Estimates, from a fitted model

Columns: ML-estimated polycrystalline Young's modulus [GPa]; ML-estimated bulk modulus [GPa]
CeN10V2, 57 43.5
Sm2Ti2S7, 100 82
BaCa2MgSn2, 59 36.0
AsNbFe2O8, 130 124
Ti2ZnC, 210 138
Sm2SrFe2O7, 190 159
Nb3Pt10, 300 262
LaAl0.46Ni4.54, 160 132
HfNiSb, 160 131
FeCu2, 130 134
Er2Zr2O7, 230 171
Fe0.99Co0.01, 210 161
Ti0.513Mo0.027Ta0.22V0.24C, 480 270
TaVCr2O8, 210 127
Ho5(GeAs)2, 120 79
SrIn4Zn2Se9, 47 35.9
Zn1.17Mn1.83O4, 170 194
Ta4IC3, 190 125
cubic Ti0.75W0.25C [Fm-3m], 507 279
Zr0.97Mn0.03O2, 240 182
Tb2SiRu, 100 95
orthorhombic YVB [Cmcm], 160 108
Fe1.71Ge2.29N0.86, 200 151
Cs3MnCu6O6, 42 44.9